Estimated by a model fitted to DFT

tetragonal ZrSiO₄ in I4₁/amd, Ga_Si-Cu_Si associate / estimated HSE / association energy (neutral pair from neutral constituents, positive means attraction): 0.54 eV
monoclinic ZnGaInO₄ in P2/m, Zn_Ga-Y_Zn associate, an ordered alloy / estimated HSE (remark: shallow levels aren't counted) / donor level (0/+1) above E_v: 0.28 eV
m-HfO₂, La_Hf-Ba_Hf associate / ML-HSE / association energy (neutral pair from neutral constituents, positive means attraction): 0.7 eV
bixbyite In₂O₃ in Ia-3, Si_In-Mo_In associate / estimated HSE / association energy (neutral pair from neutral constituents, positive means attraction): -0.07 eV